rhombohedral rubidium sodium silver phosphide RbNa2Ag3P2 [R-3m, no. 166], interstitial H (H_i)
functional: an ML model of the study of a defect (r2SCAN+rVV10, against HSE06's band edges)
remark: further charges may be stable
E_f(defect) at E_F = (E_V + E_C)/2 for the most favorable chemical potentials: 1.34 eV

hexagonal intermetallic Li3Ba2EuBi3 [P63/mcm, no. 193], Eu vacancy (VEu)
functional: ML-DFT-HSE06
remark: further charges may be stable
(−1/0) CTL above the VBM: 0.21 eV

Na4Ga2Ru2RhS12 [Pca21], neutral S vacancy, S-rich
functional: ML-DFT-r2SCAN
ΔE_f: 0.56 eV

Fe [Fd-3m], dilute Ni solute
functional: ML-DFT-r2SCAN
impurity solution energy relative to its pure element: 0.16 eV

Pd, Ni as a dilute alloying solute
functional: ML-DFT-r2SCAN
impurity solution energy relative to its pure element: 0.03 eV

amorphous Hf40Si27Al18La15 oxide
functional: ML-DFT-r2SCAN
remark: a learned potential made the glass
low-frequency dielectric constant: 13.1

amorphous Sc2O3-SiO2-TiO2 (molar ratio 37.9:57.9:4.1)
functional: an ML model of a learned potential
density ρ: 3.10 g/cm³

Ni2Y2O5 [Pna21], Ni and Y on each other's sites, charge: 0
functional: ML-DFT-r2SCAN
ΔE for site exchange of a nearby atom pair: 2.13 eV